{"compound": "junction between CaZr0.75Hf0.25O3 and CaZr0.5Ge0.5O3 (substrate: Ba0.5Pb0.5SnO3(001))", "method": "an ML model of a dielectric-dependent hybrid+SOC", "remark": "this method failed a lab check", "electron barrier from the first layer into the second [eV]": -0.06}
{"compound": "FeOSe", "space_group": "P31m, No. 157", "method": "ML-hybrid DFT (HSE06)", "predicted band gap [eV]": 0.00}
{"compound": "orthorhombic TiSi(210)/orthorhombic YScO3(110)", "method": "ML-r2SCAN+rVV10", "remark": "this method failed a lab check", "work of separation [J/m²]": 1.55}
{"compound": "As2Te2Se", "space_group": "R-3m", "system": "interstitial S", "method": "an ML model of the study of a defect (r2SCAN+rVV10, against HSE06's band edges)", "remark": "further charges may be stable", "defect's formation energy in mid-gap, under the growth that favours it [eV]": 1.59}
{"compound": "In(101) contact to 1L-Bi2Te3", "method": "ML-r2SCAN+rVV10 with HSE06 band edges", "remark": "this method failed a lab check", "electron barrier [eV]": -0.78}
{"compound": "Mn2CaP2", "space_group": "I-42m, No. 121", "method": "ML-DFT (r2SCAN)", "remark": "without LO-TO splitting", "top optical phonon [cm-1]": 322}
{"compound": "tantalum (Ta)", "space_group": "Im-3m, No. 229", "system": "isolated Sn impurity", "method": "ML-DFT (r2SCAN)", "heat of solution from its element [eV]": -0.36}
{"compound": "radium chloride (RaCl2)", "space_group": "Pnma, No. 62", "method": "ML-DFT (r2SCAN)", "predicted band gap [eV]": 5.71}
{"compound": "glassy In–Ge–Zn–P–O (26.7 at.% In, 6.2 at.% Ge, 3.9 at.% Zn, 1.9 at.% P and 61.2 at.% O)", "method": "ML-r2SCAN+rVV10", "remark": "a learned potential made the glass", "Young's modulus [GPa]": 98}
{"compound": "BeB31As32", "space_group": "P-43m, No. 215", "method": "ML-r2SCAN, quasi-harmonic to first order", "mean linear thermal expansion at 300 K by r2SCAN [10⁻⁶/K]": 4.2}
{"compound": "Ga2ZnY3", "space_group": "P6_3/mcm, No. 193", "method": "ML-DFT (r2SCAN)", "plasma frequency [eV]": 2.75}
{"compound": "Pd9Y2B6", "space_group": "P6/mmm, No. 191", "method": "ML-DFT (r2SCAN)", "predicted band gap [eV]": 0.00}